Estimates from a network trained on simulations for materials that may not exist (not simulated directly):

Calculations on Cs2Au2Bi (#164) with ML-HSE06 yield an estimated VBM–CBM gap of 0.1 eV.
Calculations on amorphous Hf76Ba24 oxide with ML-r2SCAN with HSE06's shift (remark: a learned potential made the glass; this method failed a lab check) yield an estimated Tauc band gap of 5.5 eV.
Calculations on K3I2Br (P-3m1) with ML-r²SCAN yield a shear modulus G of 7 GPa.
Calculations on Hf3InCo3RuN2 (#166) with ML-PBEsol yield an enthalpy of formation of -0.8 eV atom⁻¹.
Calculations on Zr4Pt2O (#139) with ML-r²SCAN yield an enthalpy of formation of -1.5 eV atom⁻¹.
Calculations on the Ge0.75Si0.25/Ge0.40625Si0.59375 heterojunction on a (110) Si0.5Ge0.5 substrate with ML-HSE06 + SOC (remark: this method failed a lab check) yield a valence-band edge of Si0.25Ge0.75 above that of Si0.59375Ge0.40625 of 0.3 eV.
With ML-r²SCAN, we obtain for Nb4CuC3Bi (P3m1) an ω_p of 4.0 eV.
With ML-r²SCAN, we obtain for Zr2Pd2In (#225) a bulk modulus B_0 of 138 GPa.
With ML-HSE06 + SOC, we obtain for the Ge0.0625Si0.9375/Si heterojunction on a (001) GaAs substrate (remark: this method failed a lab check) a valence-band edge of Si0.9375Ge0.0625 above that of Si of 0.0 eV.
With ML-r2SCAN+rVV10, we obtain for Mn3Pd2Te8 (#12) a shear modulus G of 16 GPa.
Calculations on V2Ru3Ga (#123) with ML-r²SCAN yield a shear modulus G of 109 GPa.
With ML-r²SCAN, we obtain for TaAl3 deposited on diamond(110) a specific interfacial energy of 3.8 J/m².
With ML-HSE06, we obtain for a Mg_In center in ordered In0.875Al0.125P (#216) (remark: further charges may be stable) a (0/-) charge transition level above the VBM of 0.1 eV.
Calculations on GaCr(AsO4)2 (#5) (temperature: 300 K) with ML-r²SCAN yield an isotopically pure κ_ph of 5 W m⁻¹ K⁻¹.
With ML-r²SCAN, we obtain for non-crystalline 52.9HfO$_2$-17.6Al$_2$O$_3$-16.5SiO$_2$-12.9ZrO$_2$ (mol%) (remark: a learned potential made the glass) a low-frequency dielectric constant of 14.
Calculations on NaCl(110) (Fm-3m) on BiOF(001) (P4/nmm), fit 2 with ML-r2SCAN+rVV10 with HSE06 band edges yield a valence-band edge of NaCl above that of BiOF of 0.1 eV.
Calculations on Y4PSe3 (R-3m) with ML-r2SCAN+rVV10 yield a bulk modulus B_0 of 86 GPa.
Calculations on amorphous La66Mg27Ni7 oxide with ML-r2SCAN+rVV10 (remark: a learned potential made the glass) yield a Young's modulus of 85 GPa.
Calculations on AuAsSe (Pbcn) with ML-r2SCAN+rVV10 yield a shear modulus G of 17 GPa.
Calculations on the (010) face of ZrCoH (#62) with ML-r²SCAN yield an electron work function of 3.7 eV.
Calculations on Al2O3 covered by AlIr with ML-r²SCAN (remark: a learned potential made the glass; this method failed a lab check) yield an effective work function of the metal on the dielectric of 4.2 eV.
With ML-r²SCAN, we obtain for amorphous S-Ag-Ga (27 at.% Ag and 25 at.% Ga, balance S) (remark: a learned potential made the glass) a low-frequency dielectric constant of 13.
Calculations on Al2O3 covered by crystalline Mo3Au with ML-r²SCAN (remark: a learned potential made the glass) yield a work of separation with slabs frozen at the interface geometry of 2.0 J/m².
Calculations on Rb5Au4I (P4/mmm) with ML-r²SCAN yield a conduction-band effective mass of 0.3 mₑ.